Estimates, from a fitted model

For each compound: ML-estimated highest zone-centre phonon frequency [cm⁻¹]; ML-estimated mean atomic volume [Å³]; ML-estimated Debye temperature [K]
lutetium oxyfluoride (LuOF): 553 12.65 380
Sr₃HCl₅: 535 24.7 258
Pr₀.₉₇Nd₀.₀₃Al₂Si₂: 406 21.1 372
Mg₂GaPN₄ (Pmn2₁, orthorhombic): 980 10.97 728
K₃Rb₄Ca₆I₃O₂₀: 731 16.16 348
Ni₂HoSbO₆: 718 11.27 497
Rb2GaGe2: 302 32.5 180
Ce₂Hf₂O₇: 677 13.72 430
Ta₃GeN: 579 14.18 331
ScPd₂: 265 16.46 289
Ca₂TiO₄: 693 12.30 612
Sr2FeCrO6 (I4/m): 733 11.83 459
Ca3Tb2Cl2O5: 612 16.79 379
KAg(CO)₂: 1778 16.31 242
PbZr₀.₁Ti₀.₉O₃: 771 12.99 313
Cs₂ReH₉: 1973 15.62 161
BaTi4Cu3O12: 743 10.62 552
CdB₀.₅Ga₁.₅O₄: 1071 11.37 414
YPb₃Cl₉: 252 26.4 164
K₂CdBr₆: 219 32.2 135
NaTbF4: 420 12.92 375
Lu2Sn1.5Ir0.5O7 (Fd-3m): 764 12.30 406
Al₀.₈₂Ga₀.₁₈Sb: 336 28.9 288
La₂MgZrO₆: 705 13.12 474